The numbers that follow are not calculations or measurements: all are machine-learned estimates of what the specified method would give. Some random noise has been added.

ML-r2SCAN | fluorite-type BaF2(111) coated with Ag(001), with 9.1e14 F atoms per square centimetre at the boundary (remark: not checked against measurements) | relaxed work of separation | 0.4 J/m2
For a defect pair in monolayer MoTe2 with Si substituting for Mo next to an added O atom on top of the layer, ML-HSE06 gives the pair binding energy (neutral charge states, negative if unbound) as about 1.41 eV.
For a system consisting of a film of Ga(010) on Nb2O5(111) (B-type pentoxide structure) with 0.88 ML of Mg at the interface (remark: not checked against measurements), the ML-r2SCAN relaxed separation work (lower of the values for leaving the impurity on the film or on the substrate) is 1.50 J/m2.
In the case of the Ru(0001)/TiO2(110) (rutile structure) stack with 6.5 atoms/nm² of S between the layers (remark: not checked against measurements), the relaxed adhesion energy (work per area to split the interface, minimized over which surface keeps the impurity) from ML-r2SCAN is 0.2 J/m².
For Li on the Hf sublattice as a nearest neighbour of interstitial Hf in monoclinic HfO2, ML-HSE06 gives the binding energy (energy released when two neutral defects form a neutral pair) as 9.3 eV.
Turning to Pt2Ge (Fe2P type) on Si(001) with the Ru interstitial at the interface (remark: an idealized interface), the ML-r2SCAN dopant segregation energy (positive if the dopant prefers the semiconductor interior to every interface site) amounts to about -2.6 eV.
The entry for the Co(0001)/TiO2(101) (rutile structure) stack with S at 9.3 atoms per nm² between the layers (remark: not checked against measurements) records the ML-r2SCAN relaxed work of separation as 0.13 J/m².
At the ML-HSE06 level, the binding energy (neutral pair relative to its separate neutral parts, positive if bound) for a single Pd interstitial in the first coordination shell of the Au interstitial in silicon is 1.1 eV.
We report the ML-HSE06 pairing energy (isolated neutral defects minus neutral pair, positive if bound) for the nearest-neighbour configuration of Te occupying one O site and interstitial Cr in orthorhombic Si2N2O as 0.3 eV.
Applied to one S atom in an interstitial position at an interface site in the Pt2Ge/Si(111) stack (remark: an idealized interface), ML-r2SCAN gives the best-site segregation energy as about -0.83 eV.
ML-HSE06 predicts the defect-pair binding energy for the first-neighbour pair formed by Si substituting for Ge and the Hf_Ge substitutional defect in Ge (remark: all defects neutral) to be 0.2 eV.
The predicted segregation energy (best interface site versus semiconductor bulk, negative values favour pile-up) for a substitutional Te atom located at the Si(001)/TaMoN (relaxed from COD 1525430) boundary (remark: an idealized interface), using ML-r2SCAN, is about -2.14 eV.
